Estimated by a model fitted to DFT

| crystal | space group | system | theory | result |
|---|---|---|---|---|
| β-Ga2O3 | C2/m | Hf on Ga's site next to interstitial Na | estimated DFT-HSE06 | binding energy for neutral pair from neutral constituents (positive = bound) -0.34 eV |
| w-AlN | - | Ti<sub>Al</sub>–Se<sub>N</sub> complex | surrogate DFT-HSE06 | binding energy for neutral pair from neutral constituents (positive = bound) 1.77 eV |
| anatase TiO<sub>2</sub> | - | Mg<sub>Ti</sub>–Be<sub>Ti</sub> complex | ML-estimated DFT-HSE06 | binding energy for Be<sub>Ti</sub>[2-] + Mg<sub>Ti</sub>[2-] -> (Be<sub>Ti</sub>–Mg<sub>Ti</sub>)[4-] (positive = bound) -0.28 eV |
| 4H-SiC | P63mc | Cr on C's site next to Mg on C's site | ML-estimated DFT-HSE06 | binding energy for Cr<sub>C</sub>[+] + Mg<sub>C</sub>[-] -> (Cr<sub>C</sub>–Mg<sub>C</sub>)[0] (positive = bound) 1.81 eV |
| zinc-blende AlAs | - | Si<sub>Al</sub>–Cd<sub>Al</sub> complex | ML-predicted DFT-HSE06 | binding energy for neutral pair from neutral constituents (positive = bound) 2.51 eV |
| MgO | #225 | Cr<sub>i</sub>–N<sub>O</sub> complex | ML-DFT-HSE06 | binding energy for Fermi level at the conduction band minimum (positive = bound) 0.39 eV |
| monoclinic ZrO<sub>2</sub> | #14 | O<sub>i</sub>–Sc<sub>Zr</sub> complex | estimated DFT-HSE06 | binding energy for neutral pair from neutral constituents (positive = bound) 0.9 eV |
| tungstenite (WS<sub>2</sub>) | #194 | Be<sub>i</sub>–Ti<sub>W</sub> complex | ML-DFT-HSE06 | binding energy for Ti<sub>W</sub>[2-] + Be<sub>i</sub>[2+] -> (Ti<sub>W</sub>–Be<sub>i</sub>)[0] (positive = bound) 2.28 eV |
| rutile SnO2 | P42/mnm | Ca on Sn's site next to Si on Sn's site | estimated DFT-HSE06 | binding energy for neutral pair from neutral constituents (positive = bound) 1.09 eV |
| wurtzite GaN | - | Cu<sub>Ga</sub>–C<sub>N</sub> complex | ML-estimated DFT-HSE06 | binding energy for C<sub>N</sub>[3+] + Cu<sub>Ga</sub>[0] -> (C<sub>N</sub>–Cu<sub>Ga</sub>)[3+] (positive = bound) 4.09 eV |
| baddeleyite-type HfO<sub>2</sub> | - | H<sub>i</sub>–Fe<sub>i</sub> complex | ML-estimated DFT-HSE06 | binding energy for Fe<sub>i</sub>[2-] + H<sub>i</sub>[-] -> (Fe<sub>i</sub>–H<sub>i</sub>)[3-] (positive = bound) -0.01 eV |
| cubic BAs | #216 | Ni<sub>i</sub>–Y<sub>B</sub> complex | surrogate DFT-HSE06 | binding energy for Fermi level at the valence band maximum (positive = bound) 0.17 eV |
| Si-I | - | Li<sub>i</sub>–N<sub>Si</sub> complex | surrogate DFT-HSE06 | binding energy for neutral pair from neutral constituents (positive = bound) 1.45 eV |
| bixbyite Y<sub>2</sub>O<sub>3</sub> | - | Zr<sub>Y</sub>–Lu<sub>Y</sub> complex | ML-DFT-HSE06 | binding energy for Lu<sub>Y</sub>[+] + Zr<sub>Y</sub>[+] -> (Lu<sub>Y</sub>–Zr<sub>Y</sub>)[2+] (positive = bound) -0.09 eV |
| zircon (ZrSiO<sub>4</sub>) | - | H<sub>i</sub>–Ca<sub>Si</sub> complex | ML-DFT-HSE06 | binding energy for neutral pair from neutral constituents (positive = bound) 5.32 eV |
| zinc-blende Si<sub>0.5</sub>Ge<sub>0.5</sub> | - | Cr<sub>Si</sub>–B<sub>Ge</sub> complex, long-range-ordered alloy | ML-estimated DFT-HSE06 | binding energy for B<sub>Ge</sub>[-] + Cr<sub>Si</sub>[0] -> (B<sub>Ge</sub>–Cr<sub>Si</sub>)[-] (positive = bound) 0.13 eV |
| InGaZnO4 | P2/m | La on Ga's site next to a vacancy of O, an ordered alloy | ML-DFT-HSE06 | binding energy for La<sub>Ga</sub>[0] + Vac<sub>O</sub>[2+] -> (La<sub>Ga</sub>–Vac<sub>O</sub>)[2+] (positive = bound) 0.64 eV |
| alpha-quartz SiO<sub>2</sub> | #154 | C<sub>i</sub>–P<sub>Si</sub> complex | estimated DFT-HSE06 | binding energy for neutral pair from neutral constituents (positive = bound) 3.09 eV |
| zinc-blende GaSb | F-43m | Ca on Ga's site next to interstitial Mn | ML-DFT-HSE06 | binding energy for Ca<sub>Ga</sub>[-] + Mn<sub>i</sub>[2+] -> (Ca<sub>Ga</sub>–Mn<sub>i</sub>)[+] (positive = bound) 0.68 eV |
| sapphire (Al<sub>2</sub>O<sub>3</sub>) | - | Li<sub>i</sub>–C<sub>O</sub> complex | estimated DFT-HSE06 | binding energy for Fermi level at the valence band maximum (positive = bound) -1.95 eV |
| HfZrO4 | Pc | Si on Hf's site next to interstitial Co, an ordered alloy | ML-estimated DFT-HSE06 | binding energy for Si<sub>Hf</sub>[+] + Co<sub>i</sub>[3+] -> (Si<sub>Hf</sub>–Co<sub>i</sub>)[4+] (positive = bound) 1.2 eV |
| bixbyite In<sub>2</sub>O<sub>3</sub> | #206 | Fe<sub>i</sub>–Ge<sub>In</sub> complex | surrogate DFT-HSE06 | binding energy for Ge<sub>In</sub>[+] + Fe<sub>i</sub>[2+] -> (Ge<sub>In</sub>–Fe<sub>i</sub>)[3+] (positive = bound) -0.32 eV |
| BN | F-43m | Cd on B's site next to interstitial N | surrogate DFT-HSE06 | binding energy for Fermi level in the middle of the gap (positive = bound) 0.51 eV |
| 2H-WSe<sub>2</sub> | - | Re<sub>W</sub>–Al<sub>W</sub> complex | ML-predicted DFT-HSE06 | binding energy for Fermi level at the conduction band minimum (positive = bound) 0.78 eV |
| Cu<sub>2</sub>O | #224 | Sn<sub>Cu</sub>–In<sub>Cu</sub> complex | ML-predicted DFT-HSE06 | binding energy for In<sub>Cu</sub>[0] + Sn<sub>Cu</sub>[0] -> (In<sub>Cu</sub>–Sn<sub>Cu</sub>)[0] (positive = bound) 0.16 eV |